# Estimates from a network trained on simulations for known or invented materials

[ML-r²SCAN and r²SCAN+rVV10] BaSr2SnS4 [#74]: electronic contribution to the dielectric constant = 5.68
[ML-r²SCAN+rVV10 with HSE06 band edges] monoclinic Pd5B2(100) on a hexagonal AlN(11-20) substrate (remark: this method failed a lab check): Schottky barrier Φn = 3.09 eV
[ML-HSE06] Y6P4Cl3F3 [R-3m]: predicted band gap = 1.33 eV
[ML-HSE06, on the structure from r²SCANh] LaZnGaPtO6 [#15]: optical dielectric constant ε∞ calculated with HSE06 = 4.57
[ML-r2SCAN] Te2P3N7 [P-421m], temperature: 300: Tr(κL)/3 of the isotopically pure material at 300 K (BTE, r2SCAN functional) = 6.1 W/m·K
[ML-r²SCAN+rVV10] amorphous gallium-antimony-selenium (15 at.% Ga, 18 at.% Sb and 67 at.% Se) (remark: a learned potential made the glass): Young modulus = 22.0 GPa
[ML-r2SCAN] GdSc2Ta18Ge3 [#6]: bulk modulus = 163 GPa
[ML-r²SCAN+rVV10 with HSE06 band edges] hexagonal TaS2(0001) on a cubic GaF3(110) substrate (remark: this method failed a lab check): Schottky barrier Φn = 0.84 eV
[ML-r²SCAN+rVV10] monolayer BiOI/Rh(111) interface: unrelaxed separation energy per unit area = 0.82 J/m²
[ML-r²SCAN+rVV10 with HSE06 band edges] monolayer PtTe2/Sn(101) interface (remark: this method failed a lab check): Schottky barrier Φn = 0.70 eV
[ML-PBEsol] RbInSi7Te12 [#1]: bulk modulus = 8.3 GPa
[ML-r²SCAN+rVV10] a-Si29.9Mg16.8O6.9N46.4 (remark: a learned potential made the glass): density ρ = 2.95 g/cm³
[ML-r²SCANh] LaAgTi2O6 [#65]: electronic contribution to the dielectric constant = 5.94
[ML-r2SCAN] ordered Ca0.5Sr0.5Ti [#225]: bare plasma frequency ωpl = 2.20 eV
[ML-r²SCAN+U and HSE06] HgGaF4 [#140]: electronic contribution to the dielectric constant = 2.80
[ML-HSE06 + SOC] Ge/Si0.65625Ge0.34375 on Si(110) (remark: this method failed a lab check): barrier height for electrons going from Ge to Si0.65625Ge0.34375 = -0.06 eV